Output of a DFT surrogate for known or invented materials (not first-principles results)

1. Ca₄Os₇Ge₆ (No. 229): ML-r2SCAN meta-GGA universal anisotropy 0.064
2. MnAlFe₂Ir₆Ru (No. 66): ML-r2SCAN meta-GGA universal anisotropy 0.45